{"formula": "Pd2Cu2In4Ti2Mg9", "sg": "P-4m2", "xc": "ML-r²SCAN", "hydrostatic bulk modulus [GPa]": 69}
{"formula": "HfP3", "sg": "Imm2", "xc": "ML-r²SCAN", "hydrostatic bulk modulus [GPa]": 101}